Values estimated by a neural network for real and hypothetical materials:

We ran ML-r2SCAN meta-GGA on ScAl3Ge3 (space group R-3) and found that its total DOS at the Fermi energy is 0.15 per eV per atom.